Surrogate-model predictions

* NbP(103) grown on Co2B(101): ML-r2SCAN+rVV10 work of separation per unit area 3.3 J/m2
* Pm-3m SrTiO3(110) on Cc Cu2SiSe3(010): ML-r2SCAN+rVV10 work of separation per unit area 1.3 J/m2
* OsB2(110) (ruthenium diboride structure)/CoAl(110) interface: ML-r2SCAN+rVV10 (remark: this method has passed no lab check, and failed one on pairs that react) interface separation energy 4.1 J/m2
* AgYTe2(101) grown on TiO2(100) (P42/mnm): ML-r2SCAN+rVV10 work of separation per unit area 0.7 J/m2
* NiS(10-11) grown on Tm2O2S(0001): ML-r2SCAN+rVV10 (remark: this method failed a lab check: work of separation) work of separation per unit area 0.8 J/m2
* Fm-3m ScSe(100) on P63/mmc Sr(0001): ML-r2SCAN+rVV10 work of separation per unit area 1 J/m2
* SrPd2(110) grown on PrPt2(110): ML-r2SCAN+rVV10 work of separation per unit area 3.2 J/m2
* I41/amd TiO2(112) on R-3m LiCoO2(10-14): ML-r2SCAN+rVV10 work of separation per unit area 0.9 J/m2
* R-3m RbTmO2(10-14) on Fd-3m Si(111): ML-r2SCAN+rVV10 work of separation per unit area 1.4 J/m2
* CdSnP2(101) grown on AlNbO4(001): ML-r2SCAN+rVV10 work of separation per unit area 0.4 J/m2
* Re(0001) on ZrO2(101) (tetragonal zirconia structure): ML-r2SCAN+rVV10 (remark: this method failed a lab check: a work of adhesion's change between two substrates) interface separation energy 1.6 J/m2
* LaMg2(100) grown on AuSn(10-11): ML-r2SCAN+rVV10 work of separation per unit area 2.8 J/m2